Predictions of a model fitted to DFT for possibly hypothetical materials

Calculations on a lead titanate/barium titanate heterostructure grown on Ca0.5Pb0.5ZrO3(001) with an ML model of a dielectric-dependent hybrid + SOC (remark: this method failed a lab check) yield a CBM of the second layer relative to the first layer of -0.02 eV. With ML-LDA, we obtain for Ru3SrSb3 [P63/m, No. 176] a formation energy per atom of -0.30 eV per atom. Calculations on a Ga0.5625Al0.4375N/Al0.8125In0.1875N heterostructure grown on AlN(0001) with ML-HSE06 + SOC (remark: this method failed a lab check) yield a VBM of the first layer relative to the second layer of -0.09 eV. Calculations on CePd4Ga8 [I4/mmm] with ML-r2SCAN yield a bulk elastic modulus of 117 GPa.